Estimates, from a fitted model

For each compound: ML-estimated Young's modulus E [GPa]; ML-estimated melting point [K]; ML-estimated total thermal conductivity [W/(cm K)]; ML-estimated volume per atom [Å³ per atom]; ML-estimated heat of formation [eV/atom]
TeMo2 | 100 1679 0.092 19.13 -0.09
Yb3LaO6 | 170 2600 0.0329 14.35 -3.76
Y6Co1.4Al1.6 | 80 1178 0.0128 25.3 -0.32
In7Ag6 | 46 616 0.60 20.5 -0.05
Ti0.9Ru0.1C0.91 | 450 2934 0.245 10.47 -0.91
CrPtO2 | 230 2035 1.21 11.09 -1.57
DyCoO4 | 160 1580 0.0449 11.69 -2.24
Ba0.92Ni4Sb2.26Sn9.74 | 110 1040 0.176 22.6 -0.32
TaB4Rh2 | 340 2052 0.226 9.74 -0.49
Fe0.96Cu0.04Ni | 200 1643 1.20 11.49 -0.06
Hf0.29Ta0.71C0.94 | 500 3976 0.376 11.35 -0.88
Al0.8Pd5.372C0.948Ga0.88 | 140 1383 0.203 13.55 -0.46
Ti2AlC0.48N0.52 | 290 2359 0.312 13.39 -0.99
EuNi2Mo2 | 130 1491 0.155 16.58 -0.09
In4Co | 90 724 0.182 22.3 -0.06
Zr0.34Mo0.66C | 410 2795 0.229 11.06 -0.46